* hexagonal dihafnium sulfide (0001)/tetragonal Cu2HgSiTe4(110), lattice match 3: ML-r²SCAN+rVV10 with HSE06 band edges (remark: this method failed a lab check) p-type barrier height 0.36 eV
* monoclinic Ba2O13Zr6 in C2/m: ML-r²SCAN+U zone-center wavenumber ν_LO of the highest longitudinal mode 783 cm⁻¹
* trigonal SrGeTeO6(0001) on a cubic indium phosphide (111)B substrate: ML-r²SCAN+rVV10 with HSE06 band edges conduction band offset of SrGeTeO6 with respect to InP 0.14 eV
* tetragonal IrLaP2Si in I4mm: ML-r2SCAN predicted band-gap energy (incl. SOC) 0.00 eV
* tetragonal Ba5Bi4O3Sb2Sr7 in I4mm: ML-r²SCAN+rVV10 and r²SCAN maximum d_33 over all directions 7.4 pC/N
* CaFe2(P2O7)2 in P-1, (001) surface: ML-r²SCAN+U predicted surface band gap 1.91 eV
* cubic MgSiZn in F-43m: ML-r2SCAN σ_abs/V for a small spherical nanoparticle in water at λ = 400–700 nm 4.95 μm²/μm³
* tetragonal Ag2BaCo4 in I4/mmm: ML-r2SCAN SOC-corrected formation energy 0.16 eV atom⁻¹
* diamond(111)–HfNi2Ga interface: ML-r²SCAN with HSE06 band edges (remark: this method failed a lab check) p-type barrier height 1.17 eV
* orthorhombic S3SnSr in Pnma: ML-r2SCAN wavenumber of the most intense infrared band 163 cm⁻¹
* Ba7MnAl16O32 in P1: ML-r2SCAN largest ω_LO among the polar modes 976 cm⁻¹
* tetragonal AsTiW in I4mm: ML-r2SCAN σ_abs/V for a small spherical nanoparticle in water at λ = 700–1350 nm 4.05 μm²/μm³